Estimated by a model fitted to DFT

| Crystal | Symmetry | System | Method | Result |
|---|---|---|---|---|
| orthorhombic Si2N2O | - | F_O-Li_i complex | estimated HSE06 | pair binding energy for a Fermi level at the valence band's top -0.79 eV |
| zinc-blende SiGe | - | Ga on Si's site next to Li on Ge's site, an ordered alloy | surrogate HSE06 | binding energy (positive if they attract) (Fermi level at the conduction band's bottom) -0.52 eV |
| corundum (Al2O3) | - | complex of S substituting for O and a F_i interstitial | estimated HSE06 | binding energy with pair and constituents neutral 1.17 eV |
| wurtzite BeO | - | Re on Be's site next to a vacancy of Be | ML-predicted HSE06 | binding energy (attraction positive) for Re_Be(+2) + v_Be(-2) → Re_Be–v_Be(0) 2.87 eV |
| germanium | - | Al_Ge-In_Ge complex | ML-HSE06 | energy released by the reaction Al_Ge(-1) + In_Ge(-1) + 2 h⁺ → Al_Ge–In_Ge(0) -0.12 eV |
| monoclinic HfO2 | - | N on O's site next to interstitial N | ML-HSE06 | defect-pair binding energy for N_O(-1) + N_i(+1) → N_O–N_i(0) 1.54 eV |
| InGaZnO4 | P2/m | strontium substituting for indium beside calcium in place of one indium atom, an ordered alloy | ML-predicted HSE06 | complex binding energy, Ca_In(0) + Sr_In(+1) → Ca_In–Sr_In(+1) 0.58 eV |
| rutile SnO2 | - | single Zn atom replacing Sn next to an extra Cu atom between lattice sites | surrogate HSE06 | binding energy (Fermi level at the valence band's top) 1.02 eV |
| wurtzite GaN | - | Si at a site normally held by N next to one O atom in place of a host N atom | ML-estimated HSE06 | binding energy (positive if they attract) (O_N(+1) + Si_N(+1) → O_N–Si_N(+2)) -0.23 eV |
| 2H-WS2 | P63/mmc | interstitial F atom and the As-on-S substitution side by side | surrogate HSE06 | charge-neutral pair binding energy 0.25 eV |
| β-SiC | - | first-neighbour pair formed by one Al atom in place of a host Si atom and the Al-on-Si substitution | estimated HSE06 | binding energy in the neutral charge state 0.17 eV |
| wurtzite ZnO | - | La replacing a Zn atom beside a Ca_Zn substitution | ML-predicted HSE06 | neutral binding energy 0.01 eV |